Task: estimate the ML-r2SCAN result for Nb2AlN (P63/mmc).
Answer: Drude plasma frequency 4.30 eV

Q: What does ML-r2SCAN give for Mg2ZnSn (Fm-3m)?
A: The Drude plasma frequency is 7.56 eV.